All results below come from a machine-learned surrogate that estimates what the named method would give; none is a calculation or measurement. Some random noise has been added.

When Sn substituting for W complexed with Si substituting for S (Sn_{W}–Si_{S}) in tungstenite (WS2) (P63/mmc) is treated with surrogate HSE06, the E_bind for neutral pair from neutral constituents (energy released on pairing) is about 0.6 eV.
If you need the binding energy E_b (neutral defects, energy cost of separating the pair) for the La_Ga–Hᵢ pair in GaP (gallium monophosphide), surrogate HSE06 gives about 1.74 eV.
For single-layer WS2 containing the Pd_W substitutional defect and arsenic substituting for S as nearest neighbours (remark: all defects neutral), surrogate HSE06 gives the pair binding energy as 1.4 eV.
[surrogate HSE06] The pairing energy (neutral pair from neutral constituents, > 0 is attractive) for the vacancy-Re pair (V_Hf–Re_Hf) in zircon-type HfSiO4 is about 3.50 eV.
Within the surrogate HSE06 approximation, the binding energy (separated minus paired, all defects neutral) for substitutional zirconium on the W site next to the S monovacancy in single-layer WS2 takes the value 0.6 eV.
For interstitial Na next to interstitial S in CaF2 (Fm-3m), we find the surrogate HSE06 binding energy for neutral defects (positive = bound) to be about 5.2 eV.
Surrogate HSE06 predicts the complex binding energy (neutral defects, positive = bound) for the Cu_i-As_Hf complex in o-hafnium oxide (Pca21) to be 2.18 eV.
The predicted pair binding energy (positive means attraction) for neutral pair from neutral constituents for a V_Al-P_O pair in rhombohedral perovskite LaAlO₃, using surrogate HSE06, is 4.79 eV.
The entry for a Na substitutional on Sr next to B at an interstitial site in tetragonal TiSrO3 (I4/mcm) records the surrogate HSE06 binding energy (positive if they attract) (between neutral defects) as about 4.0 eV.
The predicted Eb (neutral pair from neutral constituents, isolated defects minus complex) for the Mo_{i}–Be_{Y} complex in cubic Y2O3, using surrogate HSE06, is about 5.52 eV.
Evaluating the association energy (positive = bound) for neutral defects for P on O's site next to Sn on Sc's site in cubic Sc2O3 (Ia-3) with surrogate HSE06 gives 3.07 eV.
